Estimates from a network trained on simulations for real and hypothetical materials (not simulated directly):

ML-HSEsol run on CsLaMgTeO6 [P21/m] finished: estimated E_g = 4.5 eV
ML-DFT (r2SCAN) run on Ca6In2N [Fm-3m], (210) facet finished: E_vac − E_F = 3.0 eV
ML-DFT (r2SCAN) run on PdSe3Sr4 [P-6m2] finished: electronic contribution to the dielectric constant from r2SCAN = 6.6
ML-r2SCAN+rVV10 run on HfP4Sb15Y18 [P3] finished: estimated E_g = 0.0 eV
ML-DFT (r2SCAN) run on Zr2Sc3NbO11 [P32] (remark: without LO-TO splitting) finished: highest optical phonon frequency at Γ = 790 cm^-1
ML-r2SCAN with HSE06's shift run on a-Zr0.55Al0.38Ga0.07O1.775 (remark: a learned potential made the glass; this method failed a lab check) finished: estimated optical band gap (Tauc) = 5.3 eV
ML-hybrid DFT (HSE06) run on AlCu2S6V3 [P4/mmm] finished: estimated E_g = 0.7 eV
ML-DFT (r2SCAN) run on V3C2 [R-3c], (0001) surface finished: surface formation energy = 3.1 J/m^2
ML-r2SCAN+rVV10 run on Rb4La5Sb5RhBrF12 [R-3m] finished: ħω_p = 1.7 eV
ML-r2SCAN+rVV10 with HSE06 band edges run on cubic Au(111)/rhombohedral KPrO2(10-14) interface (remark: this method failed a lab check; 4f levels left out) finished: n-type barrier height = 3.2 eV
ML-r2SCAN+rVV10 run on P6/mmm ThIr5(0001) on Fm-3m NiO(100) (remark: this method failed a lab check) finished: separation work = 2.4 J/m^2
ML-r2SCAN+rVV10 run on SrHPO3·H2O [P21/c] finished: shear modulus G = 23 GPa
ML-r2SCAN with HSE06 band edges run on Sr6TiO8 [Fm-3m], Al on Ti's site (remark: further charges may be stable) finished: acceptor ionization energy (0/-1) = 1.3 eV
ML-r2SCAN+rVV10 with HSE06 band edges run on Fm-3m LiCl(100) on Fm-3m Ba2MgWO6(100) finished: valence band offset of LiCl with respect to Ba2MgWO6 = -0.1 eV
ML-hybrid DFT (HSE06) run on GaN [P42/mnm], N on Ga's site (remark: further charges may be stable) finished: trap level E_t − E_v (+1/0) = 1.8 eV
ML-r2SCAN+rVV10 run on a-Sn0.47Ge0.27In0.26O1.87 (remark: a learned potential made the glass) finished: formation energy E_f = -1.7 eV atom⁻¹